To the reader: each result here is what a machine-learned model estimates the named functional would give, not a calculation or measurement. Some random noise has been added.

With exchange and correlation described by ML-estimated HSE06, the defect-pair binding energy (all species neutral, positive for attraction) for the nearest-neighbour pair of a single Nb atom replacing B and a vacant B site in bulk hexagonal BN is 7.1 eV.
The ML-estimated HSE06 prediction for the complex binding energy (sum of the two neutral formation energies minus that of the neutral pair) of Pt at a site normally held by Sn as a nearest neighbour of the W_i defect in SnO is about 3.1 eV.
What does ML-estimated HSE06 give for the pairwise binding energy of the Be_Ga substitutional defect and the V_As defect on neighbouring sites in InGaAs2 (P-4m2) (remark: all defects neutral)? 1.45 eV.
The value we adopt for the ML-estimated HSE06 binding energy (neutral pair relative to its separate neutral parts, positive if bound) of substitutional P on the O site and the Mn_i defect on neighbouring sites in ZnO (P63mc) is 2.8 eV.
ML-estimated HSE06 pair stabilization energy (energy saved by combining two neutral defects into a neutral complex) for Si at a site normally held by Se and Bi substituting for Se in adjacent positions in the zinc-blende ZnSe lattice: 0.9 eV.
With exchange and correlation described by ML-estimated HSE06, the binding energy (neutral pair relative to its separate neutral parts, positive if bound) for a defect pair in LaAlO3 (R-3c) with the Li_i defect next to the Zn interstitial is 0.5 eV.
System: a single As atom replacing N next to a single H interstitial in Si3N4 (P63/m) (remark: all defects neutral); functional: ML-estimated HSE06; defect-pair binding energy: about 0.7 eV.
Result for a pair of adjacent defects in monolayer MoSe2 comprising Au substituting for Mo and a single Cr adatom, ML-estimated HSE06 level, pair stabilization energy (energy saved by combining two neutral defects into a neutral complex): about 3.77 eV.
Checked the ML-estimated HSE06 pair binding energy (neutral charge states, negative if unbound) for an extra Zn atom between lattice sites next to Mn at an interstitial site in MgO and got about 3.53 eV.
We consider an extra Sc atom between lattice sites directly beside Sn on the Ge sublattice in rutile GeO2 (remark: all defects neutral), for which the ML-estimated HSE06 pairwise binding energy is 0.7 eV.
With ML-estimated HSE06, the neutral binding energy (referenced to the two isolated neutral defects, positive if pairing is favoured) for the nearest-neighbour configuration of Se on the O sublattice and a single Co atom replacing Sr in SrTiO3 (I4/mcm) is 0.9 eV.
With the ML-estimated HSE06 functional, the defect-pair binding energy (all species neutral, positive for attraction) for the nearest-neighbour configuration of the Al interstitial and an interstitial W atom in LaAlO3 works out to 1.58 eV.
The ML-estimated HSE06 value of the neutral complex binding energy for the In_Ga substitutional defect with substitutional S on the As site as its nearest neighbour in GaAs is 0.51 eV.
Using ML-estimated HSE06, we find that the defect binding energy (pair and separate parts all uncharged, positive means bound) for the nearest-neighbour configuration of the Cu_W substitutional defect and F on the Se sublattice in monolayer WSe2 is 2.59 eV.
